# Properties predicted by machine learning for materials that may not exist

- (001) Tl₂Cu₂OTe₃ surface [C2]: ML-r2SCAN surface energy 0.24 J/m^2
- R-3m LiCoO₂(0001) deposited on P2₁/c NdPO₄(011): ML-r²SCAN+rVV10 with HSE06 band edges (remark: 4f levels left out) valence band step from the substrate to the film 2.39 eV
- FeCu2Si4Ni2 [Pm], (10-1) surface: ML-RPBE energy of carbon adsorption with the revised Perdew–Burke–Ernzerhof (RPBE) functional 2.74 eV
- Ca₂BaP₂ [P-3m1], substitutional lanthanum impurity at the barium site, in the growth environment that most promotes this defect: ML-r²SCAN+rVV10 with HSE06 band edges (remark: further charges may be stable) formation energy with the Fermi level at midgap -0.21 eV
- NaBaAlWO6 [F-43m]: ML-r2SCAN E_f -2.78 eV atom⁻¹
- a-GeSiSbSeS (atomic ratio Ge:Si:Sb:Se:S = 28:5:20:37:10): ML-HSE06 (remark: a learned potential made the glass) predicted E_gap (excl. tail states) 1.72 eV
- a-Hf–Al–Y–O (28.5 at.% Hf, 4.1 at.% Al, 1.7 at.% Y and 65.7 at.% O): ML-r²SCAN+rVV10 (remark: a learned potential made the glass) Young's modulus (Y) 151 GPa
- a-AsSbSe (atomic ratio As:Sb:Se = 58:18:24): an ML model of a learned potential density 4.92 g/cm^3
- (11-20) Mo₃₁SiS₆₄ surface [P-6m2]: ML-r2SCAN E_vac − E_VBM 5.10 eV
- NiZnMn₂F₁₆ [P-42₁m]: ML-r²SCAN+rVV10 average electron effective mass 5.0 m_0
- Pa-3 PdAs₂(110) contact on Pmc2₁ AlGaN₂(100) [wurtzite (11-20)]: ML-r²SCAN+rVV10 with HSE06 band edges (remark: this method failed a lab check) barrier height ΦBn 2.00 eV
- Mg₃Li₃AsP₂O₁₂ [C2/c]: ML-r2SCAN mh* 6.7 m_0
- (001) CuGe₄Ir₂Pt surface [Cmmm]: ML-BEEF-vdW, on RPBE's structures ΔE_ads of H* (DFT, BEEF-vdW) -0.30 eV
- TiS₂–monolayer MoTe₂ interface: ML-r²SCAN+rVV10 with HSE06 band edges (remark: this method failed a lab check) barrier height ΦBn 1.42 eV
- Zn₂MgCaO₄ [C2/c]: ML-r2SCAN (remark: without LO-TO splitting) highest phonon wavenumber at q = 0 (without LO–TO splitting) 608 1/cm
- W₃Pb on a-HfO₂, interfacial oxygen 4.5 nm⁻²: ML-r2SCAN (remark: a learned potential made the glass; this method failed a lab check) effective work function 4.49 eV
- (11-20) Al₃Fe₅B₂ surface [P3m1]: ML-r2SCAN work function 4.31 eV
- NbK₃Se₄ [Pnma], substitutional bromine impurity at the selenium site: ML-r²SCAN+rVV10 with HSE06 band edges (remark: further charges may be stable) donor level (+1/0) above Ev 1.76 eV
- AlLa₃O₂ [P-3m1]: ML-r²SCAN+rVV10 predicted band gap 0.00 eV
- amorphous La54Ti31Ta15 oxide: ML-r²SCAN with HSE06's shift (remark: a learned potential made the glass; this method failed a lab check) predicted E_Tauc 4.67 eV
- InScS₃ [Cmc2₁], substitutional gallium impurity at the indium site: ML-r²SCAN+rVV10 with HSE06 band edges (remark: further charges may be stable) donor level (+1/0) above Ev 0.01 eV
- Ga5F24Se49 [Cm]: ML-r²SCAN+D4 predicted band gap 0.00 eV
- Fm-3m Ag(100) on top of P-1 Nb₂Se₉(001): ML-r²SCAN+rVV10 (remark: this method failed a lab check) work of separation 1.01 J/m^2
- Pr3Pt2Se8I [C2/c]: ML-r2SCAN static k value 20.2
- P4/mmm TiAl(110) on C2/m Sc2Si2O7(110): ML-r²SCAN+rVV10 with HSE06 band edges (remark: this method failed a lab check) barrier height ΦBn 1.35 eV
- GaCd₈P₁₅ [P1]: ML-r²SCAN and r²SCAN+rVV10 electronic dielectric constant 10.0
- AuAl₂/AlN(10-10) interface: ML-r²SCAN with HSE06 band edges (remark: this method failed a lab check) barrier height ΦBn 2.61 eV
- (100) SrTe₂F₁₀ surface [C2/c]: ML-r²SCAN+rVV10 E_vac − E_VBM 8.20 eV
- La₆Sb₂AsTe₃ [C2/m]: ML-r2SCAN room-temperature resistivity 32.5 uOhm cm
- Zr2CdOs5B2 [P4/mbm]: ML-r2SCAN E_f -0.34 eV atom⁻¹
- W(100)–monolayer MoS₂ interface: ML-r²SCAN+rVV10 with HSE06 band edges (remark: this method failed a lab check) barrier height ΦBn 0.82 eV
- AlNi [Cmcm], vacancy-mediated aluminum self-diffusion, path: the easiest: ML-r²SCAN on a learned potential's paths migration barrier 0.80 eV